README: all listed values are machine-learned estimates of what the stated method would give and should not be cited as calculations or measurements. Some random noise has been added.

The estimated r2SCAN interface segregation energy for the HfIr<sub>3</sub>/Si(001) heterointerface hosting one Mn atom in an interstitial position (remark: an idealized interface) is -3.5 eV.
For substitutional Mg on the Si site at the interface of Ta<sub>3</sub>Au on Si(110) (remark: an idealized interface), the estimated r2SCAN dopant segregation energy (best interface site relative to the semiconductor interior, negative if the interface is preferred) is -3.3 eV.
According to estimated r2SCAN, the segregation energy per atom (most stable interface position minus a position inside the semiconductor) for Ru at an interstitial site at the Si(001) face beneath a layer of Zr<sub>0.6</sub>Tm<sub>0.4</sub>O<sub>1.54</sub>N<sub>0.17</sub> (remark: an idealized interface; a learned potential made the glass) equals -1.4 eV.
Estimated r2SCAN segregation energy (negative when the best interface site is more stable than a site inside the semiconductor) for an interface between HfO<sub>2</sub> and Si<sub>3</sub>Ge(001) containing one Na atom in an interstitial position (remark: an idealized interface; a learned potential made the glass): -3.2 eV.
According to estimated r2SCAN, the segregation energy (best interface site versus semiconductor bulk, negative values favour pile-up) for Zn at a site normally held by Si at an interface site in the Au/Si(001) stack (remark: an idealized interface) equals about -1.1 eV.
The entry for C at an interstitial site at the buried interface of VNi<sub>2</sub> (relaxed from COD 1523674)-covered Ge(001) (remark: an idealized interface) records the estimated r2SCAN segregation energy per dopant atom as -3.6 eV.
In this work, the minimum segregation energy (interface minus semiconductor interior, at the most favourable site) for Bi on the Si sublattice sitting between the ScNi<sub>2</sub>Ga film and the Si(111) surface (remark: an idealized interface) at the estimated r2SCAN level is about -1.26 eV.
